formula & space group & case & method & result \\
\hline
cubic InW$_{4}$Se$_{8}$ & F$\bar{4}$3m & - & ML-HSE06+D3 & volume 20 Å³/atom \\
monoclinic La$_{2}$Te$_{5}$ & C2/m & (20$\bar{1}$) slab & ML-r2SCAN+rVV10 & average surface stress (f$_{xx}$ + f$_{yy}$)/2 (positive in tension) 0.4 N/m \\
orthorhombic WCrB$_{2}$ & Amm2 & - & ML-DFT (r2SCAN) & Young modulus 517 GPa \\
tetragonal CaIrTl$_{5}$ & P4/mmm & - & ML-DFT (r2SCAN) & real part of the relative permittivity at 633 nm -12 \\